These calculated values have been blurred a little, so none is exact

Q: What does approximate HSE06 give for Hf substituting for Si adjacent to a single K interstitial in α-quartz SiO2 (P3221) (remark: the host may rearrange around Hf_Si–K_i(-1))?
A: The +1/-1 level below the conduction band minimum is 1.6 eV.